Machine-learning estimates, not calculations

We ran ML-predicted HSE06 on the first-neighbour pair formed by one F atom in an interstitial position and the Cl interstitial in 4H-SiC (remark: shallow levels aren't counted) and found that its transition level above valence band (+2/0) is 0.63 eV.